Surrogate-model predictions

| formula | symmetry | system | functional | remark | result |
|---|---|---|---|---|---|
| alpha-beryllium oxide | - | boron–boron defect pair (B_Be–B_Be) | ML-estimated hybrid DFT (HSE06) | shallow levels aren't counted | (0/2−) level relative to the valence band maximum 7.71 eV |
| rutile tin dioxide | P4_2/mnm | carbon–cadmium defect pair (C_O–Cd_Sn) | ML-estimated hybrid DFT (HSE06) | shallow levels aren't counted | (2+/0) level relative to the valence band maximum 2.47 eV |
| HZO | Pc | tungsten–yttrium defect pair (W_Zr–Y_Zr), atomically ordered alloy | ML-predicted hybrid DFT (HSE06) | shallow levels aren't counted | (−/2−) level relative to the valence band maximum 4.92 eV |
| C | Fd-3m | Na on C's site next to a vacancy of C | ML-hybrid DFT (HSE06) | shallow levels aren't counted | (3−/4−) level relative to the valence band maximum 4.89 eV |
| monoclinic gallium(III) oxide | - | iron–iron defect pair (Fe_Ga–Fe_Ga) | surrogate hybrid DFT (HSE06) | shallow levels aren't counted | (0/−) level relative to the valence band maximum 3.83 eV |
| hafnon (hafnium silicate) | - | aluminum–phosphorus defect pair (Al_Si–P_Hf) | surrogate hybrid DFT (HSE06) | shallow levels aren't counted | (2+/+) level relative to the valence band maximum 0.02 eV |
| h-BN | P63/mmc | C on N's site next to K on B's site | estimated hybrid DFT (HSE06) | shallow levels aren't counted | (+/0) level relative to the valence band maximum 2 eV |
| wurtzite gallium nitride | P6_3mc | potassium–manganese defect pair (K_Ga–Mn_Ga) | estimated hybrid DFT (HSE06) | shallow levels aren't counted | (−/2−) level relative to the valence band maximum 1.81 eV |
| low quartz (silica) | - | lithium–sodium defect pair (Li_i–Na_i) | surrogate hybrid DFT (HSE06) | shallow levels aren't counted | (2+/0) level relative to the valence band maximum 5.12 eV |
| β-Si3N4 | P63/m | Mg on Si's site next to Ta on Si's site | estimated hybrid DFT (HSE06) | shallow levels aren't counted | (+/0) level relative to the valence band maximum 0.34 eV |
| 3C-SiC | F-43m | Br on Si's site next to N on C's site | surrogate hybrid DFT (HSE06) | shallow levels aren't counted | (+/0) level relative to the valence band maximum 1.87 eV |
| IGZO | P2/m | manganese–cobalt defect pair (Mn_In–Co_i), atomically ordered alloy | estimated hybrid DFT (HSE06) | shallow levels aren't counted | (2+/+) level relative to the valence band maximum 2.03 eV |
| hexagonal lanthana | - | carbon–gallium defect pair (C_O–Ga_La) | surrogate hybrid DFT (HSE06) | shallow levels aren't counted | (2−/4−) level relative to the valence band maximum 4.88 eV |
| monoclinic hafnia | P2_1/c | iron–vacancy defect pair (Fe_Hf–V_O) | ML-estimated hybrid DFT (HSE06) | shallow levels aren't counted | (2−/3−) level relative to the valence band maximum 5.61 eV |
| diamond cubic silicon | - | silver–sulfur defect pair (Ag_Si–S_Si) | ML-hybrid DFT (HSE06) | shallow levels aren't counted | (2+/+) level relative to the valence band maximum 0.02 eV |
| 2H-aluminum nitride | - | manganese–manganese defect pair (Mn_Al–Mn_Al) | ML-hybrid DFT (HSE06) | shallow levels aren't counted | (−/2−) level relative to the valence band maximum 3.06 eV |
| 2H-MoS2 | P63/mmc | Y on Mo's site next to Zn on Mo's site | ML-predicted hybrid DFT (HSE06) | shallow levels aren't counted | (2−/3−) level relative to the valence band maximum 1.3 eV |
| m-zirconium dioxide | - | nitrogen–rhenium defect pair (N_O–Re_Zr) | ML-predicted hybrid DFT (HSE06) | shallow levels aren't counted | (7+/2+) level relative to the valence band maximum 0.97 eV |
| theta-aluminum oxide | - | sodium–silicon defect pair (Na_Al–Si_Al) | ML-estimated hybrid DFT (HSE06) | shallow levels aren't counted | (+/0) level relative to the valence band maximum 0.76 eV |
| zinc-blende SiGe | F-43m | O on Ge's site next to interstitial F, an ordered alloy | ML-estimated hybrid DFT (HSE06) | shallow levels aren't counted | (+/0) level relative to the valence band maximum 0.85 eV |
| zinc-blende cadmium telluride | - | carbon–germanium defect pair (C_Te–Ge_Cd) | ML-hybrid DFT (HSE06) | shallow levels aren't counted | (0/2−) level relative to the valence band maximum 1.4 eV |
| cubic Sc2O3 | Ia-3 | Be on Sc's site next to C on O's site | ML-hybrid DFT (HSE06) | shallow levels aren't counted | (−/3−) level relative to the valence band maximum 4.04 eV |
| rutile titanium dioxide | P4_2/mnm | oxygen–chromium defect pair (O_Ti–Cr_i) | ML-hybrid DFT (HSE06) | shallow levels aren't counted | (5+/4+) level relative to the valence band maximum 0.52 eV |
| bixbyite indium(III) oxide | Ia-3 | chromium–potassium defect pair (Cr_i–K_i) | surrogate hybrid DFT (HSE06) | shallow levels aren't counted | (2+/+) level relative to the valence band maximum 2.14 eV |
| B4 zinc oxide | - | complex formed by gallium replacing oxygen and vanadium at an interstitial site | ML-hybrid DFT (HSE06) | shallow levels aren't counted | (+/0) level relative to the valence band maximum 2.36 eV |
| zinc-blende ZnS | F-43m | beryllium–sodium defect pair (Be_Zn–Na_Zn) | ML-estimated hybrid DFT (HSE06) | shallow levels aren't counted | (0/−) level relative to the valence band maximum 0.61 eV |
| CaF2 | Fm-3m | N on F's site next to Ta on Ca's site | surrogate hybrid DFT (HSE06) | shallow levels aren't counted | (2−/3−) level relative to the valence band maximum 9.35 eV |
| diamond-cubic germanium | - | vacancy–sodium defect pair (V_Ge–Na_i) | surrogate hybrid DFT (HSE06) | shallow levels aren't counted | (0/−) level relative to the valence band maximum 0.08 eV |
| ZB gallium arsenide | - | lanthanum–zinc defect pair (La_Ga–Zn_Ga) | estimated hybrid DFT (HSE06) | shallow levels aren't counted | (0/−) level relative to the valence band maximum 0.1 eV |
| Cu2O | Pn-3m | Ga on Cu's site next to interstitial Ni | ML-predicted hybrid DFT (HSE06) | shallow levels aren't counted | (2+/+) level relative to the valence band maximum 0.6 eV |